Machine-learning estimates, not calculations

- rutile SnO2 in P42/mnm, No. 136, nearest-neighbor Ta(Sn)–Ni(i) pair: surrogate HSE (remark: shallow levels aren't counted) (2+/+) charge transition level below the CBM 0.78 eV
- aluminum nitride AlN, nearest-neighbor Mn(Al)–Zn(Al) pair: estimated HSE (remark: shallow levels aren't counted) (-/2-) charge transition level above the VBM 3.01 eV
- β-Si3N4, nearest-neighbor Ga(Si)–O(i) pair: ML-estimated HSE binding energy (> 0 is attractive) for neutral defects 0.49 eV
- 4H-SiC, nearest-neighbor S(C)–S(C) pair: ML-estimated HSE (remark: shallow levels aren't counted) (4+/2+) charge transition level above the VBM 1.51 eV